1. Ba2Rh3SbMg4 (P-4m2): ML-r²SCAN ε″(633 nm) 16.0
2. La4Rh3Se (R-3m): ML-r²SCAN ε″(633 nm) 18.1
3. Sr3Al4 (Immm): ML-r²SCAN ε″(633 nm) 13.7
4. Sr2Pt4CoGe3 (P-4m2): ML-r²SCAN ε″(633 nm) 15.1
5. Nb5Tc3C8 (P4/mbm): ML-r²SCAN ε″(633 nm) 22.4
6. Mn6PN (R-3m): ML-r²SCAN ε″(633 nm) 18.6
7. La2NiPt6As (C2/m): ML-r²SCAN ε″(633 nm) 22.6
8. Au3Sn (Pmm2): ML-r²SCAN+rVV10 ε″(633 nm) 18.2
9. La3Si8Ga (R3m): ML-r²SCAN ε″(633 nm) 23.4
10. PdSiAs (P4/nmm): ML-r²SCAN ε″(633 nm) 20.3
11. CuBi2WSe4 (P2/m): ML-r²SCAN+rVV10 ε″(633 nm) 15.4
12. HfSbO (P4/nmm): ML-r²SCAN+rVV10 ε″(633 nm) 7.1
13. HfZr4Al (Cmmm): ML-r²SCAN ε″(633 nm) 22.8
14. ZrPdPtZn (Fm-3): ML-r²SCAN ε″(633 nm) 9.0
15. NiCu2Zn (P4/mmm): ML-r²SCAN ε″(633 nm) 20.6
16. La2BNi6Zn9 (P6/mmm): ML-r²SCAN ε″(633 nm) 18.3
17. GdMo6Se8 (R-3): ML-r²SCAN ε″(633 nm) 11.5
18. TiMn2Pt (F-43m): ML-r²SCAN ε″(633 nm) 24.2
19. La2RhAlP2O2 (P-4m2): ML-r²SCAN ε″(633 nm) 2.5
20. Ru6Bi2P (C2/m): ML-r²SCAN ε″(633 nm) 31.9
21. ZnSn2GeOsAu (C2): ML-r²SCAN ε″(633 nm) 20.9
22. Zr3ZnC2 (P63/mmc): ML-r²SCAN ε″(633 nm) 10.1
23. Ta2VCr3 (P63/mmc): ML-r²SCAN ε″(633 nm) 42.8
24. CaCu4Ag (F-43m): ML-r²SCAN ε″(633 nm) 12.6
25. MgScGaPd14 (P4/mmm): ML-r²SCAN ε″(633 nm) 22.7
26. ordered Ba0.5Ca0.5PdPt (P-3m1): ML-r²SCAN ε″(633 nm) 15.4
27. LaPtZnGa2 (Imm2): ML-r²SCAN ε″(633 nm) 16.9
28. TaSnGa2 (P4mm): ML-r²SCAN ε″(633 nm) 32.3
29. FeNi2Rh (P4/mmm): ML-r²SCAN ε″(633 nm) 37.2
30. Dy4Cd (I4/mmm): ML-r²SCAN ε″(633 nm) 15.9
31. MgZn4Cu3Ag (P21/m): ML-r²SCAN ε″(633 nm) 15.5
32. MgPt2As (Pnma): ML-r²SCAN ε″(633 nm) 17.9